AlB₁₂C₂ (Cm)
functional: ML-r2SCAN
electron effective mass m*: 0.82 m₀

LiBePS₄ (I4̄), Li vacancy
functional: ML-r2SCAN with HSE06 band edges
remark: further charges may be stable
charge-state transition level (+1/0) referenced to the VBM: 0.43 eV